- Ca3HoRhO6 (Pc): ML-r2SCAN meta-GGA static dielectric constant 16.1
- Ba2Sr4In3Sb3O18 (P-1): ML-r2SCAN meta-GGA static dielectric constant 18.2
- Sc2Zr5O13 (R3): ML-r2SCAN meta-GGA static dielectric constant 32.2
- tetragonal CaRh2O4 (P4_122, No. 91): ML-r2SCAN meta-GGA static dielectric constant 11.2